Task: estimate the ML-HSE06 on a learned potential's paths result for Cd diffusion via vacancies in CdCs4P2 in R-3m, no. 166 (ion charge: 3, path: the easiest).
Answer: diffusion energy barrier 0.82 eV

Q: What does ML-HSE06 on a learned potential's paths give for Hg diffusion via vacancies in HgO7V2Zn in Pnma, no. 62 (ion charge: 2, path: the easiest)?
A: The diffusion energy barrier is 0.97 eV.

Q: What does ML-r2SCAN on a learned potential's paths give for Au diffusion via vacancies in AsAuF7 in Imma, no. 74 (ion charge: 2, path: the easiest)?
A: The diffusion energy barrier is 1.25 eV.

Q: What does ML-r2SCAN on a learned potential's paths give for O diffusion via vacancies in IrMgO3 in Cmcm, no. 63 (path: the easiest)?
A: The diffusion energy barrier is 1.73 eV.

Q: What does ML-r2SCAN on a learned potential's paths give for O migration by the vacancy mechanism in SiO2 in P42/mnm (charge: -2, path: the easiest)?
A: The diffusion energy barrier is 2.20 eV.

Q: What does ML-r2SCAN+rVV10 on a learned potential's paths give for Te diffusion via vacancies in Ni2Te in Cmcm, no. 63 (path: the easiest)?
A: The diffusion energy barrier is 1.32 eV.

Task: estimate the ML-r2SCAN on a learned potential's paths result for Si diffusion via vacancies in HfSi2 (hafnium disilicide) in Cmcm, no. 63 (path: the easiest).
Answer: diffusion energy barrier 0.30 eV

Q: What does ML-HSE06 on a learned potential's paths give for Sc migration by the vacancy mechanism in Sc3TaO7 in C2221 (charge: 3, path: the easiest)?
A: The diffusion energy barrier is 2.07 eV.

Q: What does ML-r2SCAN+rVV10 on a learned potential's paths give for Ac diffusion via vacancies in Ac2S3 (actinium(III) sulfide) in Pnma, no. 62 (ion charge: 3, path: the easiest)?
A: The diffusion energy barrier is 1.51 eV.

Task: estimate the ML-r2SCAN on a learned potential's paths result for Se migration by the vacancy mechanism in ScSe in Fm-3m (path: the easiest).
Answer: diffusion energy barrier 1.48 eV

Task: estimate the ML-r2SCAN on a learned potential's paths result for Ca migration by the vacancy mechanism in CaWO4 in P2/c (charge: 2, path: the easiest).
Answer: diffusion energy barrier 1.46 eV

Task: estimate the ML-HSE06 on a learned potential's paths result for Sr diffusion via vacancies in monazite-type strontium chromate(VI) (ion charge: 2, path: the easiest).
Answer: diffusion energy barrier 1.83 eV

Q: What does ML-HSE06 on a learned potential's paths give for Ba migration by the vacancy mechanism in Ba3La(CN2)2F5 in Cm (charge: 2, path: the easiest)?
A: The diffusion energy barrier is 0.95 eV.

Q: What does ML-HSE06 on a learned potential's paths give for O diffusion via vacancies in GaO3Sc in Pnma, no. 62 (ion charge: -2, path: the easiest)?
A: The diffusion energy barrier is 0.61 eV.

Task: estimate the ML-HSE06 on a learned potential's paths result for diffusion of interstitial Cs in CsHgIS in Pmma, no. 51 (ion charge: 1, path: the easiest).
Answer: diffusion energy barrier 0.10 eV

Q: What does ML-r2SCAN on a learned potential's paths give for diffusion of interstitial As in AsHf in I41md, no. 109 (path: the easiest)?
A: The diffusion energy barrier is 0.67 eV.

Task: estimate the ML-r2SCAN on a learned potential's paths result for As migration by the vacancy mechanism in Li3HfTi2As15O42 in P21 (charge: 2, path: the easiest).
Answer: diffusion energy barrier 1.71 eV

Q: What does ML-r2SCAN+rVV10 on a learned potential's paths give for Rb diffusion via vacancies in Rb2S3Sn in Cc, no. 9 (ion charge: 1, path: the easiest)?
A: The diffusion energy barrier is 0.35 eV.

Q: What does ML-r2SCAN on a learned potential's paths give for Co diffusion via vacancies in B3Co5 in P312, no. 149 (path: the easiest)?
A: The diffusion energy barrier is 1.75 eV.

Task: estimate the ML-r2SCAN on a learned potential's paths result for Ca migration by the vacancy mechanism in Ca5Ni2 in C2/c (path: the easiest).
Answer: diffusion energy barrier 0.33 eV

Q: What does ML-r2SCAN on a learned potential's paths give for Mg diffusion via vacancies in Ca2MgS6W in P21/c, no. 14 (ion charge: 2, path: the easiest)?
A: The diffusion energy barrier is 1.57 eV.

Task: estimate the ML-r2SCAN on a learned potential's paths result for O diffusion via vacancies in ordered K0.875Rb0.125CeC2O6 in P-3m1, no. 164 (path: the easiest).
Answer: diffusion energy barrier 1.01 eV

Q: What does ML-r2SCAN on a learned potential's paths give for Ag migration by the interstitial mechanism in Ba6Ca2In4CoAg3 in P4mm (path: the easiest)?
A: The diffusion energy barrier is 0.30 eV.

Q: What does ML-HSE06 on a learned potential's paths give for Ga migration by the vacancy mechanism in GaAlF6 in R-3 (charge: 2, path: the easiest)?
A: The diffusion energy barrier is 1.88 eV.

Q: What does ML-r2SCAN on a learned potential's paths give for Zn diffusion via vacancies in Ba2NiZn10 in I4/mmm, no. 139 (path: the easiest)?
A: The diffusion energy barrier is 0.50 eV.

Task: estimate the ML-HSE06 on a learned potential's paths result for Mg diffusion via vacancies in MgS (magnesium sulphide) in F-43m, no. 216 (ion charge: 2, path: the easiest).
Answer: diffusion energy barrier 0.83 eV

Task: estimate the ML-HSE06 on a learned potential's paths result for Zn diffusion via vacancies in GaInS7Zn4 in P63/mmc, no. 194 (ion charge: 2, path: the easiest).
Answer: diffusion energy barrier 1.09 eV

Q: What does ML-r2SCAN on a learned potential's paths give for N diffusion via vacancies in CuMo2N3 in P-6m2, no. 187 (path: the easiest)?
A: The diffusion energy barrier is 1.96 eV.

Q: What does ML-r2SCAN on a learned potential's paths give for Se diffusion via vacancies in Ge3Se7Y10 in C2/m, no. 12 (path: the easiest)?
A: The diffusion energy barrier is 2.53 eV.

Task: estimate the ML-HSE06 on a learned potential's paths result for diffusion of interstitial Ag in AgBaSe3Y in R3, no. 146 (ion charge: 1, path: the easiest).
Answer: diffusion energy barrier 0.36 eV

Task: estimate the ML-r2SCAN on a learned potential's paths result for Mg migration by the interstitial mechanism in MgAl2O4 in I-4m2 (charge: 2, path: the easiest).
Answer: diffusion energy barrier 0.71 eV

Q: What does ML-HSE06 on a learned potential's paths give for Ba diffusion via vacancies in BaSO4 (barium sulphate) in I41/a, no. 88 (ion charge: 2, path: the easiest)?
A: The diffusion energy barrier is 1.88 eV.